Surrogate-model predictions

When C on Ga's site next to N on P's site in zinc-blende GaP is calculated with surrogate HSE06 (remark: shallow levels aren't counted), the transition level above valence band (+1/0) is 1.19 eV. When the Na_i defect next to a single O interstitial in monoclinic HfO2 (space group P21/c) is calculated with estimated HSE06 (remark: shallow levels aren't counted), the ε(+1/-1) − E_V is 2.14 eV. When a complex of a Fe_Zn substitution and an extra, interstitial Mn atom in zinc-blende ZnS is calculated with estimated HSE06 (remark: shallow levels aren't counted), the 0/-1 ionization level above the VBM is 3.24 eV. We ran ML-HSE06 on B on Al's site next to C on O's site in θ-Al2O3 (space group C2/m) (remark: shallow levels aren't counted) and found that its -1/-2 ionization level above the VBM is 5.05 eV. When the 1NN complex of a single Fe atom replacing B with one Si atom in place of a host B atom in cubic BN is calculated with surrogate HSE06 (remark: shallow levels aren't counted), the thermodynamic charge transition level (0/-1) from the valence band is 5.71 eV. When the B_Si-Be_Si complex in beta-Si3N4 is calculated with ML-predicted HSE06 (remark: shallow levels aren't counted), the transition level above valence band (0/-1) is 0.73 eV. When Nb substituting for C paired with P substituting for Si in 3C-SiC is calculated with ML-predicted HSE06 (remark: shallow levels aren't counted), the transition level above valence band (+1/0) is 2.19 eV. We ran surrogate HSE06 on zinc at a gallium site next to a fluorine atom at an interstitial site in beta-Ga2O3 (space group C2/m) (remark: shallow levels aren't counted) and found that its transition level above valence band (0/-1) is 1.33 eV. We ran estimated HSE06 on the Al_O-Re_Al complex in rhombohedral LaAlO3 (remark: shallow levels aren't counted) and found that its thermodynamic charge transition level (+8/+7) from the valence band is 1.42 eV. When a complex of a Cu interstitial and a Na interstitial in diamond cubic Si (space group Fd-3m) is calculated with ML-predicted HSE06 (remark: shallow levels aren't counted), the +1/0 level, VBM-referenced is 0.95 eV. When an empty Hf lattice site next to the Ba_Hf substitutional defect in HfZrO4 (space group Pc) (an ordered alloy) is calculated with ML-predicted HSE06 (remark: shallow levels aren't counted), the E(-1/-2) − E_VBM is 1.78 eV. When a vacancy of Ti next to interstitial Fe in tetragonal SrTiO3 (space group I4/mcm) is calculated with estimated HSE06 (remark: shallow levels aren't counted), the E(+2/-1) − E_VBM is 1.11 eV.